Estimated by a model fitted to DFT

a PdP<sub>2</sub>O<sub>6</sub>(010)/Ca<sub>2</sub>SiO<sub>4</sub>(100) junction was studied in ML-predicted r2SCAN+rVV10, where its work per unit area to separate the interface into two free surfaces equals 0.54 J/m^2.

Ir(001) on LaPO4(001) (monazite structure) was studied in ML-predicted r2SCAN+rVV10 (remark: this method failed a lab check: a work of adhesion's change between two substrates), where its reversible work per unit area to separate the interface into two free surfaces equals 0.94 J/m^2.